Learned estimates of DFT results for possibly hypothetical materials

With ML-r2SCAN meta-GGA, we obtain for Sr3LaInAs4 (space group P2/m) an estimated bandgap energy of 0.54 eV.
Calculations on Sc₅AgBa₃ (space group P6₃/mcm) with ML-r2SCAN meta-GGA yield an estimated bandgap energy of 0.00 eV.
Calculations on CaYScZnCo8Sn4 (space group P4mm) with ML-r2SCAN meta-GGA yield an estimated bandgap energy of 0.00 eV.
With ML-r2SCAN meta-GGA, we obtain for Ca₃Y₄Se₈ (space group R-3m) an estimated bandgap energy of 0.00 eV.
Calculations on ScV₃Re₃S₈ (space group P1) with ML-r2SCAN+rVV10 yield an estimated bandgap energy of 0.36 eV.
Calculations on La₇Al₁₉Si₃Ni₉ (space group Pnma) with ML-r2SCAN meta-GGA yield an estimated bandgap energy of 0.00 eV.
Calculations on Ba₂SrZr₂O₇ (space group I4/mmm) with ML-r2SCAN meta-GGA yield an estimated bandgap energy of 3.75 eV.
With ML-r2SCAN meta-GGA, we obtain for BaV₄Fe₃As₈ (space group I4) an estimated bandgap energy of 0.00 eV.
With ML-r2SCAN+rVV10, we obtain for Mn3CoP4 (space group Pm) an estimated bandgap energy of 0.00 eV.
Calculations on Mg₂Sn₂As₃N (space group C2) with ML-r2SCAN meta-GGA yield an estimated bandgap energy of 0.69 eV.
With ML-r2SCAN meta-GGA, we obtain for SrZr₂NiAg₂Ge₃ (space group P2₁/m) an estimated bandgap energy of 0.00 eV.
With ML-r2SCAN meta-GGA, we obtain for ZrTa₂Zn (space group F-43m) an estimated bandgap energy of 0.00 eV.
With ML-r2SCAN+rVV10, we obtain for SrAg2SiSeS3 (space group Cm) an estimated bandgap energy of 1.02 eV.
With ML-r2SCAN meta-GGA, we obtain for La2Pd4AuGe3 (space group P-4m2) an estimated bandgap energy of 0.00 eV.
Calculations on Ca₄FeSb₃O₁₂ (space group Im-3m) with ML-r2SCAN meta-GGA yield an estimated bandgap energy of 0.00 eV.
With ML-r2SCAN meta-GGA, we obtain for SiAu3 (space group I4/mmm) an estimated bandgap energy of 0.00 eV.
Calculations on YPtCu₄ (space group R-3m) with ML-r2SCAN meta-GGA yield an estimated bandgap energy of 0.00 eV.
Calculations on PbMg31Ca8O40 (space group I4/m) with ML-r2SCAN meta-GGA yield an estimated bandgap energy of 3.34 eV.
Calculations on Mg3TiO5 (space group P-1) with ML-r2SCAN+rVV10 yield an estimated bandgap energy of 3.49 eV.
With ML-r2SCAN meta-GGA, we obtain for Na4MgSbP (space group R3m) an estimated bandgap energy of 1.07 eV.
Calculations on Sc2FeCuAgMo6C2 (space group Pmm2) with ML-r2SCAN meta-GGA yield an estimated bandgap energy of 0.00 eV.
Calculations on Y4SiAsSe2 (space group Cmmm) with ML-r2SCAN meta-GGA yield an estimated bandgap energy of 0.00 eV.
With ML-r2SCAN meta-GGA, we obtain for YPt₂Sn₂ (space group P4/nmm) an estimated bandgap energy of 0.00 eV.
Calculations on BaFeRh (space group Imma) with ML-r2SCAN meta-GGA yield an estimated bandgap energy of 0.00 eV.